a-HfO2–crystalline Mo3TaC4 interface, with 2 O/nm² at the interface by ML-r2SCAN (remark: a learned potential made the glass; this method failed a lab check) -> effective work function 4.40 eV
monoclinic Cr2NaK3O8 by ML-DD-r2SCANH with spin-orbit coupling -> predicted band gap 6.52 eV
CdSrPF in P4/nmm, tetragonal by ML-HSE06 -> electronic permittivity 6.22
ScAsS3 in P21/m, monoclinic by ML-G0W0 with spin-orbit coupling -> predicted band gap 1.71 eV
a-Mg22Sb12Te66 by ML-r2SCAN+rVV10 (remark: a learned potential made the glass) -> Young's modulus 25.4 GPa
Li2GaBO4 in I-4 by ML-r2SCAN0 (remark: without LO-TO splitting) -> highest zone-center phonon frequency 975 cm-1
Al3B3P2O14 in C2, monoclinic by ML-r2SCAN+U -> formation energy -2.81 eV/atom
amorphous 33.5SnO2-15.6In2O3-28.9ZnO-22WO3 (mol%) by ML-r2SCAN+rVV10 (remark: a learned potential made the glass) -> formation energy -1.86 eV/atom
Au2PdNb in P4/mmm, tetragonal, (100) surface by ML-RPBE -> adsorption energy of CO by RPBE -1.35 eV
monolayer InSe on TiN(100) by ML-r2SCAN+rVV10 -> unrelaxed work of separation 0.60 J/m²
VPt on a BAs (001) substrate by ML-r2SCAN with HSE06 band edges (remark: this method failed a lab check) -> electron barrier 1.28 eV
Zr7Y2P10 in C2/m, monoclinic by ML-r2SCAN -> formation energy -1.51 eV/atom